GaAs₁₋ₓSbₓ (x = 0.625)/InₓAl₁₋ₓP (x = 0.75) heterojunction, strained to GaAs (001) by ML-HSE06 + SOC (remark: this method failed a lab check) → barrier height for electrons going from GaAs₀.₃₇₅Sb₀.₆₂₅ to In₀.₇₅Al₀.₂₅P 0.02 eV
orthorhombic MgPdAg₁₄ (Amm2), (001) facet by ML-r²SCAN → vacuum work function 4.28 eV
rhombohedral Ac₃V₇CN₈ (R3) by ML-GGA-PBEsol → formation energy from the elements -1.14 eV/atom
film of tetragonal Nb₃B₂(110) on monoclinic PbTi₃O₇(100) by ML-r²SCAN+rVV10 (remark: this method failed a lab check) → work of separation 2.13 J/m^2
amorphous germanium bismuth oxide (Bi/(Ge+Bi) = 0.49) by ML-r²SCAN (remark: a learned potential made the glass) → static dielectric constant 16.5
triclinic Fe₄Cr₂O₉ (P1̄) by ML-r²SCAN → predicted band gap 0.99 eV
Ba2NiS4 (I4/mmm) by ML-GW (G0W0 from r²SCAN) → predicted band gap 0.26 eV
In0.125Ga0.875As0.1875Sb0.8125/In0.4375Ga0.5625As on GaAs(001) by ML-HSE06 + SOC (remark: this method failed a lab check) → barrier height for holes going from In₀.₁₂₅Ga₀.₈₇₅As₀.₁₈₇₅Sb₀.₈₁₂₅ to In₀.₄₃₇₅Ga₀.₅₆₂₅As 0.87 eV
orthorhombic CsBi (P2₁2₁2₁), (010) facet by an ML model of the study of adsorption in HSE06+D4 (starting from r²SCAN's structures) → adsorption energy ΔE_O calculated with HSE06+D4 0.54 eV
AlP/GaAs₁₋ₓSbₓ (x = 0.1875) heterojunction, strained to In₀.₂₅Ga₀.₇₅As (001) by ML-HSE06 + SOC (remark: this method failed a lab check) → barrier height for holes going from AlP to GaAs₀.₈₁₂₅Sb₀.₁₈₇₅ -1.02 eV
NiBi2 on InGaP2(001) by ML-r²SCAN → interfacial energy 0.44 J/m^2
Nb3Os on SiGe(001) by ML-r²SCAN with HSE06 band edges (remark: this method failed a lab check) → Schottky barrier height for electrons 0.54 eV
Au(111) on top of Si-terminated W₅Si₃(110) by ML-r²SCAN+rVV10 (remark: this method failed a lab check) → work of separation 2.29 J/m^2
rhombohedral lead titanate (R3̄) by ML-HSE → predicted band gap 3.17 eV
PdHf2O6 (P42/mnm) by ML-r²SCAN → shear modulus of elasticity 90 GPa
orthorhombic Lu₂MgSe₄ (Pnma), (210) facet by ML-r²SCAN+rVV10 → E_surf 0.75 J/m^2
rhombohedral Li₄BaAs₂ (R3̄m), (011̄2) facet by ML-r²SCAN+rVV10 → E_surf 0.66 J/m^2
monoclinic LaAsSe₄ (C2/c) by ML-r²SCAN+rVV10 → hole effective mass 1.09 m_e
Fe3Si on 6H-SiC(000-1) by ML-r²SCAN → interfacial energy 2.87 J/m^2
tetragonal Gd₂AuSb₄ (P4̄m2) by ML-r²SCAN+rVV10 → shear modulus of elasticity 32.4 GPa
monoclinic K₄MgCr₈S₁₅ (C2/c) by ML-r²SCAN+rVV10 → direction-averaged phonon thermal conductivity of the isotopically pure crystal at room temperature from the Boltzmann transport equation with r2SCAN 4.2 W/(m·K)
amorphous TiBON (30.9 at.% Ti, 8.2 at.% B, 34.7 at.% O and 26.2 at.% N) by ML-r²SCAN (remark: a learned potential made the glass) → static dielectric constant 28.2
Al0.875Ga0.125As/ZnS0.8125Te0.1875 on AlAs(001) by ML-HSE06 + SOC (remark: this method failed a lab check) → barrier height for electrons going from Al₀.₈₇₅Ga₀.₁₂₅As to ZnS₀.₈₁₂₅Te₀.₁₈₇₅ -0.16 eV
amorphous Sb-Ge-Se-Te (28 at.% Ge, 18 at.% Se and 8 at.% Te, balance Sb) by ML-r²SCAN with HSE06's shift (remark: a learned potential made the glass; this method failed a lab check) → predicted Tauc band gap 0.27 eV